The numbers that follow are not calculations or measurements: all are machine-learned estimates of what the specified method would give. Some random noise has been added.

The bulk-to-interface segregation energy that ML-r2SCAN assigns to the Zn-on-Si substitution at the LaGe/Si(110) interface (remark: an idealized interface) is -2.0 eV.
The predicted best-site segregation energy for Be on a host lattice site at the boundary between Si(001) and a film of Ni (fcc) (remark: an idealized interface), using ML-r2SCAN, is -2.3 eV.
Here the segregation energy for one S atom in an interstitial position located at the Si(001)/Cr3Ga boundary (remark: an idealized interface) is given by ML-r2SCAN as -3.0 eV.
[ML-r2SCAN] The dopant segregation energy (best interface site relative to the semiconductor interior, negative if the interface is preferred) for interstitial Co at the junction of Sr and Si(110) (remark: an idealized interface) is -1.8 eV.
